Formula	Space group	Method	Shear elastic modulus [GPa]
CuSi₅Ga₂	R3̄m	ML-DFT-r2SCAN	51
SnRhRu₂Mn₂	P3̄m1	ML-DFT-r2SCAN	100
HfBa₂Si₃O₁₀	C2/c	ML-r²SCAN+rVV10	46
Rh₂MgP	Cmcm	ML-DFT-r2SCAN	61
Mg4Zr9Al2Fe6Ni6As12	P3m1	ML-DFT-r2SCAN	74
Au₃Ir₄SnZnYb₂	I4/mmm	ML-DFT-r2SCAN	49
CdPt₄NiRa₄	C2/m	ML-DFT-PBEsol	20
Ta₂Fe₃Mn₃Li₄O₁₆	P1	ML-r²SCAN+U	66